Surrogate-model predictions

{"formula": "cubic AlAs", "case": "Fe on Al's site next to a vacancy of As", "xc": "ML-estimated HSE06", "remark": "shallow levels aren't counted", "-1/-2 charge-state transition energy above the VBM [eV]": 1.76}
{"formula": "diamond cubic Si", "sg": "Fd-3m", "case": "substitutional Pd on the Si sublattice beside B in place of one Si atom", "xc": "estimated HSE06", "complex binding energy, B_Si(-1) + Pd_Si(0) → B_Si–Pd_Si(-1) [eV]": 0.1}